These calculated values have been blurred a little, so none is exact

| Compound | Space group | System | Method | Remark | Result |
|---|---|---|---|---|---|
| cubic BN | - | empty B lattice site directly beside O occupying one N site | approximate HSE06 | v_B(-3) may not be converged | binding energy for O_N(+1) + v_B(-3) → O_N–v_B(-2) 3.87 eV |
| HfSiO4 | I41/amd | complex of silicon substituting for hafnium and yttrium on the hafnium site | approximate HSE06 | the host may rearrange around Si_Hf–Y_Hf(+1); the host may rearrange around Si_Hf(+2) | association energy for Si_Hf(+2) + Y_Hf(-1) → Si_Hf–Y_Hf(+1) 1.08 eV |
| HfZrO4 | Pc | complex of a single Ti atom replacing Hf and the Y-on-Hf substitution at nearest-neighbour separation, an ordered alloy | approximate HSE06 | the host may rearrange around Ti_Hf–Y_Hf(+1) | pair binding energy at total charge +1 0.29 eV |
| o-HfO2 | Pca21 | extra, interstitial O atom | approximate HSE06 | the host may rearrange around O_i(+2) | ε(+2/0) referenced to the valence band edge 1.31 eV |
| silicon | - | Te on Si's site next to interstitial N | approximate HSE06 | - | equilibrium binding energy at mid-gap 1.18 eV |
| 4H-SiC | - | interstitial N as a nearest neighbour of C on the Si sublattice | approximate HSE06 | C_Si–N_i(0) can rearrange into a lower defect; C_Si–N_i(-1) can rearrange into a lower defect; C_Si–N_i can rearrange into a lower defect | E(0/-1) − E_VBM 1.86 eV |
| α-quartz SiO2 | - | one S atom in place of a host O atom paired with the Sn-on-Si substitution at nearest-neighbour distance | approximate HSE06 | - | binding energy (positive if they attract) (between neutral defects) 1.5 eV |
| diamond | - | complex of an interstitial C atom and Al substituting for C at nearest-neighbour separation | approximate HSE06 | the host may rearrange around Al_C–C_i(-3) | -2/-3 level relative to the VBM 5.35 eV |
| monoclinic ZrO2 | - | Al_Zr-V_O pair | approximate HSE06 | - | binding energy (positive if they attract) (between neutral defects) 4.13 eV |
| monoclinic Ga2O3 | - | C at a site normally held by O and substitutional Si on the Ga site side by side | approximate HSE06 | - | transition level above valence band (+1/0) 3.06 eV |
| β-Si3N4 | - | O on N's site next to O on N's site | approximate HSE06 | the host may rearrange around O_N–O_N(-2) | ε(0/-2) − E_V 4.41 eV |
| θ-Al2O3 | - | H_i interstitial beside the O vacancy | approximate HSE06 | - | binding energy (positive if they attract) (between neutral defects) 2.13 eV |
| wurtzite GaN | - | Si on Ga's site next to a vacancy of N | approximate HSE06 | - | binding energy in the neutral charge state 0 eV |
| cubic Y2O3 | Ia-3 | complex of substitutional N on the O sublattice and Si at an Y site | approximate HSE06 | - | 0/-2 thermodynamic level (from VBM) 4.08 eV |